# Machine-learning estimates

At the ML-r2SCAN+rVV10 level, cubic GeTe(111) grown on Y2Ti2O7(100) shows a shortest nearest-neighbor distance across the interface of 1.87 Å.
At the ML-DFT-r2SCAN level, Mo2 Nb1 W1 (P4/mmm) shows a reflectance dip wavelength of 449 nm.
According to ML-r2SCAN+rVV10, Al2 As2 S5 Sr6 (R-3m) has an E-modulus of 86 GPa.
At the ML-DFT-r2SCAN level, Rh2Ni7 (Cm) shows a transverse elastic wave velocity vt of 3.14 km s⁻¹.
At the ML-DFT-r2SCAN level, HfNbZn (Amm2) shows a ρλ product along the least favorable axis of 23.2 ×10⁻¹⁶ Ω m².
According to ML-DFT-HSE06, RbLaSnCl6 (I-4m2) has a predicted band gap including spin-orbit coupling of 4.25 eV.
According to ML-DFT-r2SCAN, Cr1 O12 Y6 (Pma2) has a longitudinal speed of sound of 6.20 km s⁻¹.
At the ML-DFT-r2SCAN level, Cu1 La1 Pd2 (C2/c) shows an interband contribution to ε2 at 1.25 eV of 22.8.
According to ML-r2SCAN+rVV10, Ga4 Si1 Te3 (P63mc) has a crystal binding energy relative to isolated atoms of 3.34 eV/atom.
At the ML-DFT-r2SCAN level, ZrTiZn6 (P-6m2) shows a reflectance dip wavelength of 476 nm.
At the ML-r2SCAN+U level, the (22-3) surface plane of La4 O9 Zn3 (Cc) shows a predicted electronic band gap of the surface of 2.59 eV.
According to ML-r2SCAN+rVV10 shifted to the HSE06 gap, C14K15ClO2 (P21) has a refractive index n (λ = 589 nm) of 1.87.
At the ML-DFT-r2SCAN level, InSn3P2 (Immm) shows a lowest plasmon energy of 15.1 eV.
At the ML-DFT-r2SCAN level, Ac1 Rb6 Sb3 (R-3m) shows a predicted minimum direct energy gap of 0.95 eV.
At the ML-DFT-HSE06 level, Ba1 Co2 O8 Pd2 (R-3) shows a predicted minimum direct energy gap of 3.16 eV.
According to ML-DFT-r2SCAN, Rb2ZnSiTeS3 (Cm) has a longitudinal piezoelectric e constant maximised over direction of 0.19 C m⁻².